Predictions of a model fitted to DFT for materials that may not exist.

Crystal	Space group	Method	Result
BiCs₂ClO₆	R3̄	ML-HSE06	predicted least direct gap 4.21 eV
Sc₂Cu₂Be₃O₅S₂	I4/mmm	ML-r²SCAN	distance to the next conduction band 0.16 eV
V15In	P6322	ML-r²SCAN	reflectance (550 nm) 55.3 %
Ni₂Ca₄OC₅	C2/m	ML-r²SCAN	interband ε2 (5 eV) 3.44
magnesium boride Mg₂B₂₅	P4̄n2	ML-r²SCAN	resistivity times mean free path along best axis 28.6 ×10⁻¹⁶ Ω m²
barium palladium chromium oxide BaPdCr₂O₈	P3̄	ML-r²SCAN	electron mass (along c) 13.2 m_e
Ru₁₆Co₁₀Fe₂₄Zn₃Li₂	C2/m	ML-r²SCAN	cohesive energy 4.84 eV/atom
V3GaRu2Au2	I4/mmm	ML-r²SCAN	absorption of a small sphere in water (400 to 700 nm) 9.5 μm²/μm³